Machine-learning estimates, not calculations

Q: What does ML-r2SCAN+rVV10 give for C2/m TaSb2(10-1) on Fm-3m ScS(100)?
A: The work of separation W_sep is 1.1 J m-2.

Task: estimate the ML-r2SCAN+rVV10 result for P63/mmc Sm(0001) on R-3m CdCN2(11-20) (remark: this method failed a lab check: work of separation).
Answer: work of separation W_sep 2.16 J m-2

Q: What does ML-r2SCAN+rVV10 give for hexagonal TaSi2(10-11)/orthorhombic BaI2(001) (remark: this method failed a lab check: work of separation)?
A: The work of separation W_sep is 0.51 J m-2.

Task: estimate the ML-r2SCAN+rVV10 result for orthorhombic NiSi(111)/δ-NbN(100).
Answer: work of separation W_sep 2.58 J m-2

Task: estimate the ML-r2SCAN+rVV10 result for tetragonal Mo3B2(100)/orthorhombic CaAg(001).
Answer: work of separation W_sep 2.4 J m-2

Task: estimate the ML-r2SCAN+rVV10 result for hexagonal WC(11-20)/orthorhombic Si2N2O(110) (remark: this method failed a lab check: work of separation).
Answer: work of separation W_sep 2.52 J m-2

Q: What does ML-r2SCAN+rVV10 give for Pm-3m Ca3BiN(100) on P2/c MgWO4(010)?
A: The work of separation W_sep is 1.27 J m-2.

Task: estimate the ML-r2SCAN+rVV10 result for Fm-3m Cu(100) on P42/mnm IrO2(100).
Answer: work of separation W_sep 2.57 J m-2

Task: estimate the ML-r2SCAN+rVV10 result for fcc Al(100)/cubic SrHg(110).
Answer: work of separation W_sep 1.62 J m-2

Q: What does ML-r2SCAN+rVV10 give for tetragonal AcOCl(001)/PbFCl-type BaHCl(101)?
A: The work of separation W_sep is 0.64 J m-2.

Task: estimate the ML-r2SCAN+rVV10 result for cubic TmAu(110)/rhombohedral NaYS2(10-11) (remark: this method failed a lab check: work of separation).
Answer: work of separation W_sep 1.04 J m-2

Q: What does ML-r2SCAN+rVV10 give for fcc Ni(100)/scheelite CaWO4(001) (remark: this method failed a lab check: work of separation)?
A: The work of separation W_sep is 1.21 J m-2.

Q: What does ML-r2SCAN+rVV10 give for cubic TmMg(110)/orthorhombic Zr2Se(110)?
A: The work of separation W_sep is 2.3 J m-2.

Q: What does ML-r2SCAN+rVV10 give for tetragonal LuVO4(100)/orthorhombic CaSO4(100)?
A: The work of separation W_sep is 1.23 J m-2.

Q: What does ML-r2SCAN+rVV10 give for Cd(0001) on LiCl(001) (rock salt structure) (remark: this method failed a lab check: a work of adhesion's change between two substrates)?
A: The work of separation W_sep is 0.32 J m-2.

Q: What does ML-r2SCAN+rVV10 give for P63/mcm Hf5Ge3(10-10) on P63/mmc PtSb(10-10)?
A: The work of separation W_sep is 2.96 J m-2.

Task: estimate the ML-r2SCAN+rVV10 result for cubic CoSi2(110)/cubic ScPtSb(110) (remark: this method failed a lab check: work of separation).
Answer: work of separation W_sep 2.48 J m-2

Task: estimate the ML-r2SCAN+rVV10 result for P6/mmm YSi2(10-11) on Pm-3m PbTiO3(110) (remark: this method failed a lab check: work of separation).
Answer: work of separation W_sep 1.72 J m-2

Q: What does ML-r2SCAN+rVV10 give for Zr(0001) on WSi-terminated W5Si3(110) (remark: this method has passed no lab check, and failed one on pairs that react)?
A: The work of separation W_sep is 4.33 J m-2.

Q: What does ML-r2SCAN+rVV10 give for L12 VIr3(111)/rhombohedral ZnPtF6(01-12) (remark: this method failed a lab check: work of separation)?
A: The work of separation W_sep is 1.28 J m-2.

Q: What does ML-r2SCAN+rVV10 give for Tl(0001) on zinc blende-structured SiC(110) (remark: this method failed its lab check)?
A: The work of separation W_sep is 1.22 J m-2.

Q: What does ML-r2SCAN+rVV10 give for bcc Mo(100)/C15 PrMg2(111)?
A: The work of separation W_sep is 3.19 J m-2.

Q: What does ML-r2SCAN+rVV10 give for Fm-3m HoTe(100) on P4/nmm Ta2Se(001)?
A: The work of separation W_sep is 0.62 J m-2.

Task: estimate the ML-r2SCAN+rVV10 result for I4/mmm TaNi2(112) on I-42m Cu2CdSnTe4(001) (remark: this method failed a lab check: work of separation).
Answer: work of separation W_sep 2.47 J m-2